rhombohedral Ta14Al7Zn2Au (No. 148); ML-r2SCAN meta-GGA; bulk modulus K 179 GPa
Ca3PdPt2 (Cmmm); ML-r2SCAN meta-GGA; bulk modulus K 74 GPa
monoclinic WZr5Rh6 (No. 12); ML-r2SCAN meta-GGA; bulk modulus K 192 GPa
rhombohedral Y6CuIr9N2 (No. 166); ML-r2SCAN meta-GGA; bulk modulus K 198 GPa
ScInO3 (P63cm); ML-r2SCAN meta-GGA; bulk modulus K 172 GPa
triclinic Ti3NbAl2Pt42 (No. 2); ML-r2SCAN meta-GGA; bulk modulus K 257 GPa
monoclinic Cu3Ag (No. 15); ML-r2SCAN meta-GGA; bulk modulus K 140 GPa
NaMg2InSe4 (I-42m); ML-r2SCAN+rVV10; bulk modulus K 39.7 GPa
trigonal K2U2ZrS6 (No. 143); ML-r2SCAN+rVV10; bulk modulus K 45.6 GPa
Ti2WO6 (P21/m); ML-r2SCAN+U; bulk modulus K 228 GPa
CrAu8Al2 (Cm); ML-r2SCAN meta-GGA; bulk modulus K 134 GPa
orthorhombic Mn2Pt5Cu (No. 65); ML-r2SCAN meta-GGA; bulk modulus K 212 GPa
cubic CaPdTe (No. 216); ML-r2SCAN+rVV10; bulk modulus K 71 GPa
rhombohedral AgPt (No. 166); ML-r2SCAN meta-GGA; bulk modulus K 176 GPa
hexagonal Hf5Pb3Ir (No. 193); ML-r2SCAN meta-GGA; bulk modulus K 120 GPa
monoclinic Ta5V5Ga6 (No. 6); ML-r2SCAN meta-GGA; bulk modulus K 171 GPa
rhombohedral PtIn2Se5 (No. 166); ML-r2SCAN+rVV10; bulk modulus K 39.5 GPa
Sr2AgReO6 (P21/c); ML-r2SCAN meta-GGA; bulk modulus K 98 GPa
ZnGaRuAu3 (Amm2); ML-r2SCAN+rVV10; bulk modulus K 160 GPa
tetragonal Zn2MgB4N4H20 (No. 88); ML-r2SCAN meta-GGA; bulk modulus K 17.9 GPa
cubic Tl3SnO4 (No. 217); ML-r2SCAN+U; bulk modulus K 58 GPa
monoclinic K3Na3Bi7Te14 (No. 6); ML-r2SCAN+rVV10; bulk modulus K 28.4 GPa
CuNi6Ir2 (P-1); ML-r2SCAN meta-GGA; bulk modulus K 232 GPa
orthorhombic LiBa4BiTe3 (No. 62); ML-r2SCAN+rVV10; bulk modulus K 30.1 GPa
LaCu2 (P63/mmc); ML-r2SCAN meta-GGA; bulk modulus K 72 GPa
PbZrO3 (Cm); ML-r2SCAN meta-GGA; bulk modulus K 114 GPa
monoclinic Cr6MgY2 (No. 12); ML-r2SCAN meta-GGA; bulk modulus K 62 GPa
rhombohedral CsSn7Se8S6 (No. 148); ML-r2SCAN+rVV10; bulk modulus K 19.2 GPa
hexagonal IrAl6Si2 (No. 189); ML-r2SCAN meta-GGA; bulk modulus K 113 GPa
NiAl14 (P42/mnm); ML-r2SCAN meta-GGA; bulk modulus K 96 GPa
orthorhombic Mn4ScN5 (No. 65); ML-r2SCAN meta-GGA; bulk modulus K 194 GPa
orthorhombic Gd3Fe (No. 62); ML-r2SCAN meta-GGA; bulk modulus K 41.9 GPa